Read every value below as a machine-learned estimate of what the stated method would give, not as a calculation or measurement. Some random noise has been added.

The ML-r2SCAN value of the bulk-to-interface transfer energy (dopant energy at the best interface site minus that in the semiconductor) for the As_Si substitutional defect placed at the Lu$_5$Si$_3$ (relaxed from COD 7222809)-on-Si(001) interface (remark: an idealized interface) is -0.6 eV.
The binding energy (neutral defects, positive means attraction) obtained with ML-HSE06 for interstitial Cl next to interstitial S in diamond cubic Si (Fd-3m) is 0.46 eV.
Result for the lithium–fluorine complex (Li<sub>i</sub>–F<sub>i</sub>) in diamond-cubic germanium, ML-HSE06 level, binding energy (positive if they attract) (between neutral defects): 1.2 eV.
The value we adopt for the ML-r2SCAN segregation energy (best interface site versus semiconductor bulk, negative values favour pile-up) of one zirconium atom in an interstitial position at the interface that Si(001) forms with ZrIr$_2$ (remark: an idealized interface) is -1.8 eV.
In the ML-r2SCAN description of the Ca/Si(001) interface with a single magnesium atom replacing Si (remark: an idealized interface), the minimum segregation energy (interface minus semiconductor interior, at the most favourable site) is -2.7 eV.
The binding energy (positive if they attract) (between neutral defects) for a complex of a Ru-on-Ge substitution and a Zr interstitial in zinc blende SiGe (ordered alloy phase), according to ML-HSE06, is about 2.1 eV.
Entry for the (Be_C + Si_C) complex in diamond (carbon): ML-HSE06 association energy (positive if bound) for neutral pair from neutral constituents = about 2.0 eV.
Entry for a single chromium adatom with an extra copper atom on the monolayer as its nearest neighbour in single-layer MoSe$_2$: ML-HSE06 pair dissociation energy (energy needed to split the neutral pair into isolated neutral defects) = about 0.82 eV.
The short answer is that the ML-r2SCAN relaxed work of separation (cost per unit area of detaching the film, with the impurity on the more favourable face) for the interface between La(001) and Hf-terminated SrHfO$_3$(101) containing 7.5 atoms of fluorine per square nanometre (remark: not checked against measurements) is 1.3 J/m2.
If you need the relaxed separation work for Pd$_2$Si(11$\bar{2}$1) covered first with an amount of silicon equivalent to 0.81 ML and then with Cr(110) (remark: this method has passed no lab check, and failed one on pairs that react), ML-r²SCAN+rVV10 gives 2.79 J/m2.
We report the ML-HSE06 E_bind for neutral pair from neutral constituents (positive means attraction) for the (W_i + S_Ge) complex in zinc-blende Si0.5Ge0.5 (alloy with ordered site occupancy) as 1.26 eV.
The ML-HSE06 result for the E_b (neutral defects, positive means attraction) of Be at the In position adjacent to a Cr interstitial (Be_In–Crᵢ) in zinc-blende InP is 1.7 eV.
Checked the ML-r2SCAN work of separation after relaxation for tungsten carbide-structured TaN(10$\bar{1}$0) coated with Cr(110), with fluorine at an areal density of 13.2 nm^-2 at the boundary (remark: not checked against measurements) and got 0.1 J/m2.
